Calculated results with some random noise added

approximate HSE06 gives one B atom in place of a host C atom immediately neighbouring the Sc-on-Si substitution in 4H-SiC in P63mc (remark: B_C–Sc_Si can rearrange into a lower defect) a transition level below conduction band (-1/-2) of 0.42 eV.
approximate HSE06 predicts that the Mg_Sc substitutional defect adjacent to the V_Sc defect in cubic Sc2O3 in Ia-3 (remark: Mg_Sc–v_Sc(-4) may not be converged) has a -1/-4 level below the conduction band minimum of 3.64 eV.
approximate HSE06 gives strontium on the lanthanum site paired with a vacant lanthanum site in rhombohedral LaAlO3 in R-3c (remark: Sr_La–v_La(+1) has rearranged away from the named sites; the host may rearrange around Sr_La–v_La(+1); a lower state of Sr_La–v_La(+1) may be missing; Sr_La–v_La(0) has rearranged away from the named sites; the host may rearrange around Sr_La–v_La(0)) a charge transition level (+1/0) below the conduction band minimum of 4.23 eV.
approximate HSE06 predicts that C on the O site next to a Mo atom occupying an In site in bixbyite In2O3 in Ia-3 (remark: C_O–Mo_In(+6) has rearranged away from the named sites; C_O–Mo_In(+6) may not be converged; the host may rearrange around C_O–Mo_In(+6); a level of C_O–Mo_In may be missing) has a +6/+3 thermodynamic level below the CBM of 1.7 eV.
approximate HSE06 predicts that the 1NN complex of an interstitial H atom with a single H interstitial in β-Si3N4 has a distance of the +2/0 level below the conduction band of 3.97 eV.
approximate HSE06 predicts that the Ti_Hf-O_i pair in monoclinic HfO2 has a 0/-2 level below the conduction band minimum of 3.09 eV.
approximate HSE06 predicts that substitutional Sb on the Sn sublattice beside Ga on the Sn site in rutile SnO2 in P42/mnm has a ε(+1/0) measured down from the conduction band edge of 2.45 eV.